Estimated by a model fitted to DFT

## face-centered cubic Pb(111) deposited on tetragonal Dy₂O₂Te(101)
ML-predicted r²SCAN+rVV10 results
remark: this method failed a lab check: work of separation
work per unit area to separate the interface into two free surfaces: 0.6 J/m^2

## α-Ti₃AlC₂(0001) deposited on orthorhombic Pd₇Se₄(110)
ML-predicted r²SCAN+rVV10 results
work per unit area to separate the interface into two free surfaces: 4.4 J/m^2

## scheelite HfGeO₄(001) deposited on cubic LiCl(100)
ML-predicted r²SCAN+rVV10 results
work per unit area to separate the interface into two free surfaces: 1 J/m^2

## ε-Ni₃N(101̄1) deposited on rhombohedral Fe₂O₃(0001)
ML-predicted r²SCAN+rVV10 results
remark: this method failed a lab check: work of separation
work per unit area to separate the interface into two free surfaces: 2.5 J/m^2

## orthorhombic Ag₃Sn(100) deposited on hexagonal PbI₂(0001)
ML-predicted r²SCAN+rVV10 results
remark: this method failed a lab check: work of separation
work per unit area to separate the interface into two free surfaces: 0.3 J/m^2

## cubic CoSi(100) deposited on tetragonal Cs₂HgO₂(110)
ML-predicted r²SCAN+rVV10 results
remark: this method failed a lab check: work of separation
work per unit area to separate the interface into two free surfaces: 1.1 J/m^2

## face-centered cubic Rh(111) deposited on body-centered cubic Na(110)
ML-predicted r²SCAN+rVV10 results
work per unit area to separate the interface into two free surfaces: 1.6 J/m^2

## cubic Rb₂TeCl₆(111) deposited on rhombohedral Ba₃Nb₂O₈(0001)
ML-predicted r²SCAN+rVV10 results
work per unit area to separate the interface into two free surfaces: 0.3 J/m^2